These calculated values have been blurred a little, so none is exact

approximate HSE predicts that a complex of sulfur on the oxygen site and niobium on the hafnium site in monoclinic hafnia in P2_1/c (remark: a level of Nb_Hf–S_O may be missing) has a binding energy Eb for Nb_{Hf}^• + S_{O}^•••• ⇌ (Nb_{Hf}-S_{O})^••••• (positive = bound) of -0.57 eV. approximate HSE predicts that Sb on Si's site next to interstitial F in diamond cubic Si in Fd-3m has a binding energy Eb for neutral defects (positive = bound) of 1.23 eV.